Surrogate-model predictions

monoclinic Ga2O3, W atom occupying a Ga site beside Be at a Ga site by surrogate HSE06 -> energy gain upon Be_Ga(-1) + W_Ga(+1) → Be_Ga–W_Ga(0) 0.51 eV